These calculated values have been blurred a little, so none is exact.

Using approximate HSE06, we find that the metastable transition level below conduction band (+1/0) for O-site N in bixbyite In2O3 is 1.5 eV.
Note on Mg on Al's site next to Si on Al's site in α-Al2O3 (R-3c) (remark: some electrons of Mg_Al–Si_Al(-4) may be the host's own): transition level above valence band (-2/-4) with approximate PBE0 is about 8.3 eV.
Our approximate HSE06 + SOC estimate of the electron barrier from the first layer into the second for Al0.0625In0.9375As/InSb0.25As0.75 (substrate: In0.9375Al0.0625As(001)) is about 0.1 eV.
Turning to a Pt3Mo/a-HfO2 gate stack (remark: a learned potential made the glass), the approximate r2SCAN unrelaxed work of separation amounts to 2.09 J/m².
Approximate HSE06 + SOC hole barrier from the first layer into the second for CdS0.625Se0.1875Te0.1875/Hg0.6875Mg0.3125S0.375Se0.625 (substrate: InP(001)): 0.09 eV.
Based on approximate r2SCAN+rVV10 with HSE06 band edges, the electron barrier from the lower sheet into the upper for the Bi2Te3/MoS2 vdW heterojunction is estimated at -0.5 eV.
For diffusion of N-site P via N vacancies in GaN (gallium nitride) (q = +1), approximate HSE06 gives the top of the highest hop in which the guest moves as about 3.44 eV.
The short answer is that the approximate r2SCAN transition level above valence band (+1/0) for a Si-on-N antisite paired with Si-site Mg in beta-Si3N4 is 2.5 eV.
Approximate r2SCAN | Si migration by the interstitial mechanism in AlN (P63mc, wurtzite, charge +4) (remark: r2SCAN's barrier changed by +0.40 eV from the smaller supercell to the larger, so it may not be converged in the cell's size) | migration barrier (within the (0 0 1) plane) | about 2.86 eV
Result for Y deposited on β-Ga2O3(001) (remark: this method failed its lab check), approximate r2SCAN with HSE06 band edges level, electron barrier: 0.47 eV.
At the approximate r2SCAN level, the lowest energy found relative to the nearest pair (charge +1, 4.81 Å apart) for Hf-site Ti paired with O-site F in HfZrO4 (hafnium zirconium oxide) (#7, ordered arrangement of the alloy atoms) is about 0.0 eV.
